Formula & Space group & System & Method & Remark & Result \\
\hline
MnFe6Ge6 & P6/mmm & neutral Fe vacancy, Fe-rich & ML-r²SCAN & - & defect formation enthalpy ΔH$_f$ 0.75 eV \\
tungsten monoboride (112) with a bismuth(0001) overlayer & - & - & ML-r²SCAN+rVV10 & this method failed a lab check & work of separation 1.05 J m⁻² \\
B$_{16}$O$_{44}$Y & P1 & - & ML-r²SCAN+U & - & bulk elastic modulus 26.6 GPa \\
Ag$_6$MgNb$_2$NiO$_{10}$ & P$\bar{1}$ & - & ML-r²SCAN+rVV10 & - & predicted E$_g$ 1.14 eV \\
CuHfKSe$_3$ & Cmcm & - & ML-r²SCAN & - & electron band mass 0.66 m_0 \\
BiAu5S4 & P-1 & temperature: 300 & ML-r²SCAN+D4 & - & isotopically pure average lattice thermal conductivity at 300 K (r2SCAN, BTE) 0.93 W/m-K \\
CuSnZr & Cmcm & - & ML-r²SCAN & - & bare plasma frequency ω$_{pl}$ 3.59 eV \\
F-43m CdTe(110) on F-43m AlAs(100) & - & - & ML-r²SCAN+rVV10 & this method failed a lab check & work of separation 0.75 J m⁻² \\
Hf$_3$Mg$_8$O$_{32}$Zr$_9$ & C2/m & vacancy-mediated oxygen self-diffusion, ion charge: -2, path: the easiest & ML-r²SCAN on a learned potential's paths & - & activation barrier for hopping 1.01 eV \\
Al$_4$Au$_4$Y$_3$ & Immm & (001) face & ML-r²SCAN & - & vacuum work function 3.59 eV \\
P2/c MgWO4(110) on I41/amd TiO2(101) & - & - & ML-r²SCAN+rVV10 with HSE06 band edges & - & valence band offset ΔE$_v$ (positive if lower in TiO$_2$) -0.28 eV \\
SnMo2O8 & C2/c & - & ML-r²SCAN & - & average linear thermal expansion coefficient at 300 K 7.1 ppm/°C \\
AlCu$_2$GaPt$_4$ & Pm & - & ML-r²SCAN & - & rigidity modulus 64 GPa \\
Cu$_2$Nb$_4$SnSr & P$\bar{1}$ & - & ML-HSE & - & predicted E$_g$ 0.00 eV \\
CaGa4O7 & C2/c & (31-1) surface, from the bulk band edges & ML-r²SCAN & - & ionization energy 7.35 eV \\
NiAu3Si4 & Pm & neutral Ni vacancy, Ni-rich & ML-r²SCAN & - & defect formation enthalpy ΔH$_f$ 1.63 eV \\
34.2La$_2$O$_3$·44.3HfO$_2$·21.5TiO$_2$ glass & - & - & ML-r²SCAN+rVV10 & a learned potential made the glass & modulus of elasticity 101 GPa \\
ordered Mg$_{0.25}$Zn$_{0.75}$O & Pm & - & ML-r²SCAN & without LO-TO splitting & highest optical phonon frequency at Γ 566 cm-1 \\
Fm-3m Ag(100) on P-4m2 Ga2AsP(100) [zincblende (110)] & - & - & ML-r²SCAN+rVV10 & this method failed a lab check & work of separation 1.23 J m⁻² \\
NiAl(110) on NaF(110) (rock salt structure) & - & - & ML-r²SCAN+rVV10 with HSE06 band edges & - & n-type SBH 2.53 eV \\
Zr$_{17}$Ti$_{12}$Si$_{71}$ glass & - & - & ML-r²SCAN & a learned potential made the glass & mass per unit volume 4.57 g/cm3 \\
AlHfO$_6$Ta & P2$_1$/c & - & ML-HSE & - & enthalpy of formation -3.22 eV per atom \\
junction between strontium germanate and NaSb$_{0.5}$Ta$_{0.5}$O$_3$ grown on LSAT(001) & - & - & an ML model of a dielectric-dependent hybrid + spin-orbit coupling & this method failed a lab check & conduction band offset ΔE$_c$ (positive if lower in SrGeO$_3$) 2.37 eV \\
Na$_3$Pu$_2$Se$_6$Y & C2/m & - & ML-HSE06 with spin-orbit coupling where it matters, averaged at 300 K, over all directions & - & average effective mass of holes with the HSE06 hybrid functional 2.60 m_0 \\